Neural-network predictions for known or invented materials (not simulated directly):

[ML-r2SCAN+rVV10] orthorhombic AcAgSrTe3 (Pnma): bulk modulus B_0 = 37.8 GPa
[ML-r2SCAN+rVV10] triclinic C14H10BrNO2 (P-1): bulk modulus B_0 = 13.0 GPa